| crystal | symmetry | system | theory | remark | result |
|---|---|---|---|---|---|
| bilayer Ta2AgTe4 | - | - | ML-r2SCAN+rVV10 | this method failed a lab check | interfacial work of separation 0.422 J m-2 |
| (10-11) BeAlAsTe surface | P3m1, No. 156 | from the bulk band edges | ML-HSE06 hybrid DFT | - | ionisation energy 5.65 eV |